Machine-learning estimates, not calculations

Im-3m Na(100)/P63mc InN(11-20)
functional: estimated r²SCAN+rVV10
remark: this method failed a lab check: work of separation
ideal work of separation: 1.22 J m-2

P-3m1 Sb2Te(0001)/Fm-3m Ag(100)
functional: estimated r²SCAN+rVV10
ideal work of separation: 1.04 J m-2

R-3m PtCoO2(0001)/P63/mmc TlInS2(0001)
functional: estimated r²SCAN+rVV10
remark: this method failed a lab check: work of separation
ideal work of separation: 1.45 J m-2

P63/mmc LiO(10-12) on Fm-3m Mg2Ge(110)
functional: estimated r²SCAN+rVV10
ideal work of separation: 3.08 J m-2

Ni(111) on a Sr-terminated SrZrO3(010) (orthorhombic perovskite type) substrate
functional: estimated r²SCAN+rVV10
remark: this method failed a lab check: a work of adhesion's change between two substrates
ideal work of separation: 1.3 J m-2

Nb(110) on an Al-terminated Ti3AlC2(0001) (312 MAX type) substrate
functional: estimated r²SCAN+rVV10
remark: this method has passed no lab check, and failed one on pairs that react
ideal work of separation: 3.93 J m-2

Sr(001) on a Sn-terminated Zr2SnC(0001) (211 MAX type) substrate
functional: estimated r²SCAN+rVV10
remark: this method has passed no lab check, and failed one on pairs that react
ideal work of separation: 2.04 J m-2

Cmcm ZrTe5(010)/Pnma YCuS2(001)
functional: estimated r²SCAN+rVV10
remark: this method failed a lab check: work of separation
ideal work of separation: 0.47 J m-2